Machine-learning estimates, not calculations

According to surrogate r²SCAN+rVV10, the Ir4Si5(001)/Hf3AlN(001) interface has a work of separation of 3.48 J/m².
According to surrogate r²SCAN+rVV10, K(110)/fluorite-type CaF2(111) (remark: this method failed a lab check: a work of adhesion's change between two substrates) has a work of separation of 0.32 J/m².
At the surrogate r²SCAN+rVV10 level, the BaSiO3(001)/CuSbS2(001) interface shows a work of separation of 0.4 J/m².
According to surrogate r²SCAN+rVV10, the TbAs(100)/Ta(111) interface has a work of separation of 2.51 J/m².
At the surrogate r²SCAN+rVV10 level, Cr(110)/W5Si3-type Mo5Si3(101) (remark: this method has passed no lab check, and failed one on pairs that react) shows a work of separation of 4.08 J/m².
At the surrogate r²SCAN+rVV10 level, the CdZnTe2(001) [zincblende (100)]/KN3(001) interface shows a work of separation of 0.39 J/m².
At the surrogate r²SCAN+rVV10 level, the Pd2B(110)/RuO2(100) interface shows a work of separation of 1.35 J/m².
At the surrogate r²SCAN+rVV10 level, the CoGa3(100)/InP(110) interface (remark: this method failed a lab check: work of separation) shows a work of separation of 1.47 J/m².
At the surrogate r²SCAN+rVV10 level, the Pt2Ge(11-21)/Al(111) interface shows a work of separation of 3.39 J/m².
At the surrogate r²SCAN+rVV10 level, the Ag3Sn(021)/TiAl3(101) interface shows a work of separation of 2.34 J/m².
According to surrogate r²SCAN+rVV10, R3c BiAlO3(11-20) on Fm-3m K2Se(110) has a work of separation of 1 J/m².
At the surrogate r²SCAN+rVV10 level, the Fe3Si(110)/LaRh2(100) interface shows a work of separation of 3.34 J/m².
At the surrogate r²SCAN+rVV10 level, the SrCuAs(10-10)/BeO(10-10) interface shows a work of separation of 0.63 J/m².
At the surrogate r²SCAN+rVV10 level, I-42d CdSiAs2(110) on R-3m RbLaS2(10-11) shows a work of separation of 0.44 J/m².
At the surrogate r²SCAN+rVV10 level, the KCuO2(010)/PtF4(110) interface shows a work of separation of 0.92 J/m².
According to surrogate r²SCAN+rVV10, the Ni3Sn4(001)/Ca(111) interface has a work of separation of 1.9 J/m².